Surrogate-model predictions.

ML-r²SCAN gives Fe2Ag in P4/mmm a ΔEf of 0.2 eV/atom.
ML-r2SCAN+rVV10 gives AgAsO2 in P-1, triclinic a ΔEf of -0.9 eV/atom.
ML-r²SCAN predicts that Ba2PdPtSn4 in Amm2 has a ΔEf of -0.8 eV/atom.
ML-r²SCAN predicts that RbSe in Pnnm, orthorhombic has a ΔEf of -1.1 eV/atom.
ML-r2SCANh predicts that CsVB2O6 in Cmc21 has a ΔEf of -2.6 eV/atom.
ML-r²SCAN gives Nb4Co2Tc2B15Mo2 in P2/m, monoclinic a ΔEf of -0.6 eV/atom.
ML-r²SCAN gives Mn4NiS8 in C2/m a ΔEf of -0.8 eV/atom.
ML-HSEsol predicts that CsSeO2F in Pnma has a ΔEf of -1.6 eV/atom.